Estimates, from a fitted model

# ML-estimated band gap E_g [eV]; ML-estimated Debye temperature [K]
Sr0.2Ca0.8Fe2O4: 1.9, 560
KCuBr3: 1.8, 140
Lu1.95As0.05Si2O7 [C2/m]: 6.9, 490
Pd(ClO3)2: 2.4, 200
KNaMnV2O7: 2.0, 370
Eu3Cr6CoS6: 0.37, 310
P4Ag2O11 [C2/m]: 4.8, 330
TiNaSe2: 0.8, 280
GaAs0.7Bi0.3: 0.39, 270
Y2Be2Ge0.9Si0.1O7 [P-421m]: 6.1, 630
Eu2NbIr2O9: 1.5, 380
Li6DyB3O9: 6.4, 550
Si0.04Ge0.96O2: 4.9, 430
Al1.02In1.96Ga1.02P3.88Ge0.12: 2.1, 370
Rb2Cr3Fe3O10: 1.7, 400
Zn0.9535Cd0.0465O: 3.1, 410
AsF3: 6.2, 190
KNbS6Sb: 1.8, 210
NdAgI2: 1.3, 140
Zn1.007Te0.945Sb0.0441S0.0049: 2.1, 230
Sr4V1.8Bi0.2O9: 2.7, 390
Rb0.02Cs0.98Cu5Se3: 1.1, 190
VNbO4: 1.5, 540
hafnium tetrabromide: 4.0, 120